About these data: all values are estimated by a machine-learned model of the named method and are neither calculated nor measured. Some random noise has been added.

Our ML-estimated HSE06 estimate of the binding energy (positive if they attract) (between neutral defects) for W on Si's site next to interstitial Ni in 4H-SiC (P63mc) is about 2.9 eV.
The ML-estimated HSE06 complex binding energy (isolated defects minus complex) for neutral defects for the arsenic-bismuth pair (As_Ga–Bi_O) in monoclinic Ga2O3 is 1.34 eV.
Based on ML-estimated r2SCAN, the segregation energy (dopant energy at the best interface site minus that inside the semiconductor) for substitutional tellurium at the plane of contact between Nb3Pt and Si (100) (remark: an idealized interface) is estimated at about -2.51 eV.
For the binding energy (neutral pair from neutral constituents, positive = bound) for Pd on Si's site next to interstitial Li in zinc-blende SiGe (F-43m, an ordered alloy), the ML-estimated HSE06 value is about 1.36 eV.
In the ML-estimated HSE06 description of a substitutional La impurity at the Hf site paired with a substitutional Se impurity at the O site (LaHf–SeO) in monoclinic ordered Hf0.5Zr0.5O2 (Pc, no. 7, an ordered alloy), the pairing energy (positive means attraction) for neutral pair from neutral constituents is 0.5 eV.
ML-estimated r2SCAN predicts the work of separation for an overlayer of Pt (111) on RuO2 (110) with 6.4e14 chromium atoms per square centimetre at the buried interface (remark: not checked against measurements) to be about 1.8 J/m².
Within the ML-estimated r2SCAN+rVV10 approximation, the interfacial work of separation for the Cu3Au (111)-on-Al-terminated Ti2AlN (0001) interface carrying 5.0e14 atoms/cm² of oxygen (remark: this method has passed no lab check, and failed one on pairs that react) takes the value about 2.45 J/m².
With ML-estimated HSE06, the binding energy of the complex (neutral pair from neutral constituents, > 0 is attractive) for a defect pair of Mo at an interstitial site and Sb-site H in zinc-blende gallium antimonide (F-43m) is 2.04 eV.
Question: For the vacancy-centred Sn2As2V cluster in diamond-cubic Ge (Fd-3m), what is the total binding energy (energy released on assembling the neutral cluster from isolated neutral defects) in ML-estimated HSE06? Answer: 3.9 eV.
Note that the ML-estimated HSE06 binding energy (positive if they attract) (between neutral defects) for Be on Si's site next to Li on Si's site in zinc-blende SiGe (F-43m, an ordered alloy) is about 0.8 eV.
With the ML-estimated HSE06 functional, the binding energy (positive if they attract) (between neutral defects) for the germanium vacancy complexed with aluminum in an interstitial position (V_Ge–Alᵢ) in zincblende SiGe (long-range-ordered alloy) works out to 4.3 eV.
Going by ML-estimated HSE06, the binding energy (positive if they attract) (between neutral defects) for Cd on Si's site next to interstitial Cu in zinc-blende SiGe (F-43m, an ordered alloy) should be about 1.1 eV.
Turning to the Se–O complex (Se(O)–Oᵢ) in anatase TiO₂ (I4₁/amd, No. 141), the ML-estimated HSE06 pair binding energy (neutral pair from neutral constituents, positive = bound) amounts to about 0.9 eV.
For the pair binding energy (neutral charge states, negative if unbound) for an added boron atom on top of the layer paired with an extra tantalum atom on the monolayer at nearest-neighbour distance in monolayer MoTe2, the ML-estimated HSE06 value is -0.2 eV.
As for an extra vanadium atom between lattice sites at the boundary between SiGe (110) and a film of HfSi (FeB type) (remark: an idealized interface), the bulk-to-interface transfer energy (dopant energy at the best interface site minus that in the semiconductor) with ML-estimated r2SCAN comes out at about -2.4 eV.
System: the defect in diamond-cubic Ge (Fd-3m) made by adding the W_i defect to a single GaV defect; functional: ML-estimated HSE06; neutral-interstitial binding energy: 3.2 eV.
